Estimated by a model fitted to DFT

| formula | theory | remark | work of separation [J/m²] |
|---|---|---|---|
| hexagonal Ti (10-10) with a cubic TiRu (110) overlayer | ML-r2SCAN+rVV10 | - | 4.58 |
| rutile IrO2 (101) with a cubic SrTl (100) overlayer | ML-r2SCAN+rVV10 | - | 2.95 |
| P4132 Mo3Al2C(110) on Cmc21 ZrGeTe4(010) | ML-r2SCAN+rVV10 | this method failed a lab check: work of separation | 1.24 |
| thortveitite-type In2Si2O7 (110) with a WC-type MoP (10-10) overlayer | ML-r2SCAN+rVV10 | this method failed a lab check: work of separation | 0.85 |